At the ML-r2SCAN+rVV10 shifted to the HSE06 gap level, Rb3BrPo [Pm-3m] shows a direct absorption coefficient at 589 nm of 0.1 per μm.

According to ML-r2SCAN+rVV10 shifted to the HSE06 gap, Mn6H10CuN2O6S [P-1, triclinic] has a birefringence Δn at long wavelengths of 0.112.

At the ML-r2SCAN+rVV10 level, GaSn2Bi [P4/mmm, tetragonal] shows an elastic constant C13 of 43 GPa.

According to ML-r2SCAN+rVV10 with HSE06 band edges, cubic RbHgF3(100) on a cubic Si(100) substrate has a conduction-band edge of RbHgF3 above that of Si of -0.56 eV.